A fitted model's guesses for possibly hypothetical materials (not calculations).

- potassium sodium gadolinium iodide K₅Na₂Gd₂I₁₃ (space group P1̄): ML-r2SCAN+rVV10 predicted smallest direct gap 2.68 eV
- yttrium chromium sulfide Y₂Cr₃S₁₂ (space group P1̄): ML-r2SCAN+rVV10 and r2SCAN elastic stiffness constant C11 73 GPa
- chromium rhodium iridium boride Cr₂RhIr₂B₅ (space group Imm2): ML-DFT (r2SCAN) hyperbolic bandwidth 0.000 eV
- lanthanum rhodium phosphide LaRhP (space group P4̄3m): ML-DFT (r2SCAN) crystallographic density Dx 7.26 g/cm^3